A fitted model's guesses for real and hypothetical materials (not first-principles results)

ML-r2SCAN+rVV10 shifted to the HSE06 gap run on RaTe2Tl2 [R-3m] finished: predicted offset of the absorption onset above the band gap = 0.336 eV
ML-r2SCAN+rVV10 shifted to the HSE06 gap run on C8H10I3PTi [P-1] finished: predicted offset of the absorption onset above the band gap = 0.051 eV